A fitted model's guesses for materials that may not exist (not first-principles results):

According to ML-HSE06, Cd3Sc2O8 (Cc) has a predicted smallest direct gap of 3.35 eV. According to ML-r2SCAN + SOC, Cs3Au3Ga2 (R-3m) has a spin splitting of the conduction band of 0.0 meV. At the ML-r2SCAN+U level, orthorhombic NiCu<sub>3</sub>Mg<sub>8</sub>O<sub>12</sub> (Immm) (absolute temperature 300 K) shows a percent of heat-carrying phonon scattering due to four-phonon processes of 6.6. At the ML-r2SCAN level, orthorhombic YN<sub>5</sub>Sn<sub>2</sub> (Immm) shows a universal anisotropy index A^U of 1.64.